# Predictions of a model fitted to DFT for real and hypothetical materials (not first-principles results)

ML-r²SCAN run on La5Au2In in I4/mcm finished: shear modulus = 12.8 GPa
ML-r²SCAN+rVV10 run on BaCaNi in C2/m finished: shear modulus = 7.9 GPa
ML-r²SCAN run on La4Al3V9Si4 in F222 finished: shear modulus = 50 GPa
ML-r²SCAN run on Y3Te8 in R-3 finished: shear modulus = 18.0 GPa
ML-r²SCAN run on Fe2Cr5 in R3 finished: shear modulus = 96 GPa
ML-r²SCAN run on Sr4PbRuV6O22 in P1 finished: shear modulus = 33.4 GPa
ML-r²SCAN run on BaCaPt2O6 in P31m finished: shear modulus = 30.9 GPa
ML-r²SCAN run on BaCaMg2Ga2 in C2/m finished: shear modulus = 21.0 GPa
ML-r²SCAN run on CoMgSb2 in Pnnm finished: shear modulus = 42.8 GPa
ML-r²SCAN+rVV10 run on Be2TeS in P-4m2 finished: shear modulus = 52 GPa
ML-r²SCAN run on LaIn11CuPd3Rh12Au2 in P-6m2 finished: shear modulus = 46.6 GPa
ML-r²SCAN run on Ga4BiAs3SO11 in I-42m finished: shear modulus = 24.6 GPa
ML-r²SCAN+rVV10 run on RhPt3Si8 in P2/m finished: shear modulus = 61 GPa
ML-r²SCAN+rVV10 run on Ag2BiGeO5 in P-3 finished: shear modulus = 24.3 GPa
ML-r²SCAN+rVV10 run on Ba3Si2As4 in C2/c finished: shear modulus = 25.0 GPa
ML-r²SCAN run on Hf3Pd12Ag in P4/mmm finished: shear modulus = 75 GPa
ML-r²SCAN run on Nb6Si7K5 in P4mm finished: shear modulus = 17.2 GPa
ML-r²SCAN+rVV10 run on CsAcSiSe4 in P21/m finished: shear modulus = 11.1 GPa
ML-r²SCAN run on KBaInTe2 in R3m finished: shear modulus = 8.3 GPa
ML-r²SCAN+rVV10 run on MgV2O4(OH)4 in C2 finished: shear modulus = 23.1 GPa
ML-r²SCAN run on LuAsPtF12 in Pm-3 finished: shear modulus = 21.5 GPa
ML-r²SCAN+rVV10 run on C8Mg15BN4O8P2 in P-1 finished: shear modulus = 83 GPa
ML-r²SCAN run on Hf3N2S in P63/mmc finished: shear modulus = 137 GPa
ML-GGA-PBEsol run on Sc3Ir2 in I4/mmm finished: shear modulus = 57 GPa
ML-r²SCAN run on Cu2GaGe in Pmmn finished: shear modulus = 38.5 GPa
ML-r²SCAN run on Ti6IrAs2 in Fmmm finished: shear modulus = 73 GPa
ML-r²SCAN run on NaAlGe2O6 in C2/c finished: shear modulus = 65 GPa
ML-r²SCAN run on Lu2TiBeNi4Ru2 in I4/mmm finished: shear modulus = 68 GPa
ML-r²SCAN run on CaCo4In2Ge4 in I-42m finished: shear modulus = 78 GPa
ML-r²SCAN run on Mg2Pd3Cu in P-3m1 finished: shear modulus = 42.1 GPa
ML-r²SCAN run on Zr2MoC2 in P4/nmm finished: shear modulus = 140 GPa
ML-r²SCAN+U run on Ni2Co3O8 in Pm finished: shear modulus = 89 GPa